Surrogate-model predictions for materials that may not exist:

Calculations on the Cr (110)/Al-terminated LiAlO2 (101) (γ-LiAlO2 type) interface with ML-r2SCAN+rVV10 (remark: this method failed a lab check) yield a work of separation of 2.07 J m⁻².